These calculated values have been blurred a little, so none is exact

compound, space group, system, theory, "binding energy (neutral pair from neutral constituents, positive means attraction) [eV]"
monoclinic HfO2, P21/c, In on Hf's site next to Zr on Hf's site, approximate hybrid DFT (HSE06), 0.09